Estimated by a model fitted to DFT

AlN (P6₃mc), migration of the Ge interstitial, wurtzite, charge state +2 / ML-predicted r2SCAN meta-GGA / migration barrier: 1.02 eV
GeO₂ (P4₂/mnm), migration of the C interstitial, rutile, charge state +2 / ML-estimated r2SCAN meta-GGA / migration barrier: 1.55 eV